Compound; Space group; Theory; Room-temperature resistivity [μΩ cm]
ScFeAs2; R-3m; ML-r2SCAN; 52
IrYCa2O6; No. 225; ML-PBEsol; 88
AuTlLa6O2; No. 186; ML-PBEsol; 137
Cs4Na8AsP2O9; R-3m; ML-PBEsol; 57
Zn2V4N; No. 227; ML-r2SCAN; 113
Pt2ScCa2; No. 15; ML-PBEsol; 40
Pt21Sn2Nb; No. 216; ML-r2SCAN; 45
Mg8Sc2Li; No. 12; ML-r2SCAN; 26
Ag2SrSi2; No. 139; ML-r2SCAN; 10
Nb15ZnNiIr4Rh3; P321; ML-r2SCAN; 77
AgAu14Ge; Amm2; ML-r2SCAN; 14
Zn2Pt3Y; No. 191; ML-r2SCAN; 19
Cu8Ti7HfSb8; No. 34; ML-PBEsol; 83
Er3Al2Se; P63/mmc; ML-r2SCAN; 68
PtNbMo2; Fm-3m; ML-PBEsol + spin-orbit coupling; 44
Bi3Sb4Te2Pt4; P31m; ML-r2SCAN; 47